Approximate values from a learned model.

amorphous SiO2/HfO2 with a mixed-oxide dipole layer (75% B, 25% Hg) by ML-r²SCAN (remark: a learned potential made the glass; this method failed a lab check; the HfO2 is largely crystalline) -> Vt shift -0.569 V
amorphous SiO2/HfO2 with a mixed-oxide dipole layer (75% Mo, 25% Mg) by ML-r²SCAN (remark: a learned potential made the glass; this method failed a lab check; the HfO2 is largely crystalline) -> Vt shift -0.246 V
amorphous SiO2/HfO2 with an oxide layer of 75% Rb and 25% Sm by ML-r²SCAN (remark: a learned potential made the glass; this method failed a lab check; the HfO2 is largely crystalline) -> Vt shift -1.745 V
amorphous SiO2/HfO2 with a mixed-oxide dipole layer (75% Ge, 25% Be) by ML-r²SCAN (remark: a learned potential made the glass; this method failed a lab check; the HfO2 is largely crystalline) -> Vt shift 0.012 V
amorphous SiO2/HfO2 with a mixed-oxide dipole layer (75% B, 25% Al) by ML-r²SCAN (remark: a learned potential made the glass; this method failed a lab check; the HfO2 is largely crystalline) -> Vt shift -0.107 V
amorphous SiO2/HfO2 with a mixed-oxide dipole layer (75% Yb, 25% Ta) by ML-r²SCAN (remark: a learned potential made the glass; this method failed a lab check; the HfO2 is largely crystalline) -> Vt shift -0.171 V
amorphous SiO2/HfO2 with an oxide layer of 75% Mg and 25% Tl by ML-r²SCAN (remark: a learned potential made the glass; this method failed a lab check; the HfO2 is largely crystalline) -> Vt shift -0.613 V
amorphous SiO2/HfO2 with a mixed-oxide dipole layer (75% Ge, 25% Ac) by ML-r²SCAN (remark: a learned potential made the glass; this method failed a lab check; the HfO2 is largely crystalline) -> Vt shift -0.255 V